Wherever a method is named below, the value is a machine-learned estimate of what it would give, not a calculation or measurement. Some random noise has been added.

With exchange and correlation described by ML-estimated DFT-HSE06, the pairing energy for neutral defects (positive if bound) for the (Bi_O–Ni_Hf) defect complex in monoclinic hafnium oxide (P2_1/c, monoclinic) is about 5.47 eV.
Modelling a Co–H defect pair (Co_i–H_O) in rhombohedral perovskite lanthanum aluminate with ML-estimated DFT-HSE06, one finds that the binding energy (positive if they attract) (between neutral defects) is 3.12 eV.
Our ML-estimated DFT-HSE06 estimate of the binding energy (positive if they attract) (between neutral defects) for a complex of an Al-site vacancy and a Si dopant on an Al site in zinc-blende aluminium arsenide (F-43m, #216) is 2.10 eV.
The ML-estimated DFT-HSE06 prediction for the E$_{bind}$ for neutral defects (positive if bound) of the complex formed by tellurium incorporated on the arsenic sublattice and lithium incorporated on the gallium sublattice (TeAs–LiGa) in zinc blende GaAs (F$\bar{4}$3m) is 1.8 eV.
Note that the ML-estimated DFT-HSE06 binding energy Eb (neutral defects, positive = bound) for an oxygen–fluorine defect pair (O_P–F_i) in zinc-blende GaP (F-43m, No. 216) is 3.3 eV.
Going by ML-estimated DFT-HSE06, the binding energy E_b (positive means attraction) for neutral defects for Al on N's site next to interstitial Nb in Si2N2O (Cmc21) should be 3.09 eV.
As for oxygen-site antimony adjacent to a tungsten interstitial in cubic In<sub>2</sub>O<sub>3</sub>, the binding energy E<sub>b</sub> (neutral pair from neutral constituents, positive if bound) with ML-estimated DFT-HSE06 comes out at 1.5 eV.
With ML-estimated DFT-HSE06, the binding energy (energy released on pairing) for neutral defects for a chlorine atom occupying a carbon lattice site adjacent to an antimony atom occupying a carbon lattice site in 3C-carborundum (F-43m) is about 0.3 eV.
In ML-estimated DFT-HSE06, the E<sub>bind</sub> (neutral defects, positive = bound) associated with N on O's site next to interstitial Mn in MgO (Fm-3m) is 4.33 eV.
The ML-estimated DFT-HSE06 prediction for the E_bind (neutral defects, isolated defects minus complex) of interstitial B next to interstitial Fe in wurtzite ZnO (P63mc) is about 1.33 eV.
According to ML-estimated DFT-HSE06, the complex binding energy for neutral pair from neutral constituents (isolated defects minus complex) for a S–Ag defect pair (S_O–Ag_i) in wurtzite zinc monoxide (P63mc) equals 0.2 eV.
Evaluating the E_b (neutral pair from neutral constituents, positive if bound) for a complex of C incorporated on the Sn sublattice and a Ta interstitial defect in rutile tin dioxide with ML-estimated DFT-HSE06 gives about 4.2 eV.
If ML-estimated DFT-HSE06 is used for a substitutional nickel impurity at the titanium site neighboring carbon at an interstitial site in anatase TiO2 (I4_1/amd), the resulting pair binding energy (> 0 is attractive) for neutral defects is 1.9 eV.
Entry for the zinc–sulfur complex (Zn_i–S_C) in cubic diamond (carbon): ML-estimated DFT-HSE06 binding energy (positive if they attract) (between neutral defects) = 1.1 eV.
When a Sn–Si defect pair (SnW–SiS) in 2H-WS2 (P6_3/mmc) is treated with ML-estimated DFT-HSE06, the Eb for neutral pair from neutral constituents (isolated defects minus complex) is 0.2 eV.
The ML-estimated DFT-HSE06 functional places the binding energy (positive if they attract) (between neutral defects) for a vacancy–S defect pair (VO–SO) in zircon (ZrSiO4) at 0.7 eV.
Turning to the $\mathrm{Ru_{i}}$–$\mathrm{Bi_{O}}$ pair in rhombohedral LaAlO$_3$, the ML-estimated DFT-HSE06 E$_{bind}$ (neutral defects, energy released on pairing) amounts to 3.11 eV.
The association energy (positive = bound) for neutral defects that ML-estimated DFT-HSE06 assigns to the complex formed by B in an interstitial position and Sr-site P in tetragonal strontium titanium trioxide (I4/mcm) is 1.04 eV.
